Surrogate-model predictions

orthorhombic Sr2Si(001) with a tetragonal TiGa3(001) overlayer | ML-r²SCAN+rVV10 (remark: this method failed a lab check: work of separation) | ideal work of separation: 1.5 J/m²
PbFCl-type BaHBr(001) with a monoclinic TaON(11-1) overlayer | ML-r²SCAN+rVV10 | ideal work of separation: 0.4 J/m²
Mg(0001) on HfN(110) (rock salt structure) | ML-r²SCAN+rVV10 (remark: this method has passed no lab check, and failed one on pairs that react) | ideal work of separation: 2.2 J/m²
rhombohedral LaAlO3(11-20) with a hexagonal Ti2AlC(0001) overlayer | ML-r²SCAN+rVV10 (remark: this method failed a lab check: work of separation) | ideal work of separation: 2.5 J/m²
film of La(111) on Al-terminated Ta2AlC(0001) | ML-r²SCAN+rVV10 (remark: this method has passed no lab check, and failed one on pairs that react) | ideal work of separation: 2.5 J/m²
B20 PdGa(111) with an orthorhombic Cu2GeTe3(101) overlayer | ML-r²SCAN+rVV10 | ideal work of separation: 2 J/m²
Pm-3m ThTe(110) on Fm-3m Co(100) | ML-r²SCAN+rVV10 | ideal work of separation: 3 J/m²
orthorhombic Ru2Si(100) with a tetragonal NbPd3(101) overlayer | ML-r²SCAN+rVV10 | ideal work of separation: 6 J/m²